Neural-network predictions (not calculations):

[ML-r2SCAN] AgHIF7 (space group #2), neutral H monovacancy (VH), H-rich conditions: E_f = 2.5 eV
[ML-HSE06] In2SeS2 (space group Immm), (010) surface, from the bulk band edges: IP = 6.6 eV